Estimates, from a fitted model

For each compound: ML-estimated mean atomic volume [Å^3]; ML-estimated enthalpy of formation [eV/atom]; ML-estimated highest phonon frequency [THz]; ML-estimated thermal conductivity [W/m·K]
V₂AlSn₂ | 17.5 -0.18 11.2 3.37
LiB₆Se₄Br₆O₈ | 20 -1.4 43.6 2.10
Sr₃Rh₂Cl₂O₅ | 16.0 -2.2 18.8 2.37
Na₂Cu₂As₂O₇F₂ | 12.3 -1.7 29.1 2.62
MnAlPO | 14.3 -1.6 18.3 6.2
Nd₇SmO₁₂ | 16.1 -3.7 16.7 2.23
Ce₂Ir₄Br₂O₁₁ | 14.8 -1.7 22.8 3.98
DyY₁₂ | 33 -0.08 4.62 9.5
KLaHgSe₃ | 30 -1.4 6.33 0.70
trigonal rubidium hexafluorotitanate(IV) (Rb₂TiF₆) [P321, No. 150] | 16.5 -3.4 19.4 1.57
Cs₂RbNdAl₂O₆ | 17.8 -2.9 24.2 1.21
H8IrC4S2Cl4 | 14.8 -0.28 90.1 1.74
Co2H3NaO8Se2 | 11.4 -1.2 53.6 1.54
MnTl₂F₆ | 16.3 -2.3 17.5 0.80
Cu2WO5 | 12.7 -1.5 28.8 2.36
K₅Cu₂SnSbS₈ | 26 -0.9 11.7 0.64